# Learned estimates of DFT results for known or invented materials (not simulated directly)

Crystal; Functional; Mass density [g/cm^3]
amorphous As47Sb10Si7Te22S14; an ML model of a learned potential; 4.59
amorphous Ge18Sb82; an ML model of a learned potential; 5.65
non-crystalline Si15Te85; an ML model of a learned potential; 5.14
non-crystalline 33.3La2O3·37.3SiO2·29.3SrO; an ML model of a learned potential; 4.99
non-crystalline 61.1SiO2·27.8SrO·11.1Al2O3; an ML model of a learned potential; 2.96
non-crystalline 78.8SiO2·13.9Al2O3·7.3Ta2O5; an ML model of a learned potential; 2.88
amorphous Al62La30Si8 oxide; an ML model of a learned potential; 4.10
amorphous Si89Al11 oxynitride with 7% N; an ML model of a learned potential; 2.31
amorphous Sb34S66; an ML model of a learned potential; 3.86
non-crystalline Sc18Sb22Te52Se8; an ML model of a learned potential; 5.36
non-crystalline Si23Sb12S65; an ML model of a learned potential; 2.26
non-crystalline Ge34Si6S60; an ML model of a learned potential; 2.87
non-crystalline As12Sb10Te27Se51; an ML model of a learned potential; 4.97
melt-quenched amorphous Si15.5Ta10.2Y9.5O53.2N11.7; an ML model of a learned potential; 5.01
non-crystalline 38.9Y2O3·61.1SiO2; an ML model of a learned potential; 4.06
melt-quenched amorphous Al19.8Si14.4Sc4.7O52.6N8.6; an ML model of a learned potential; 2.84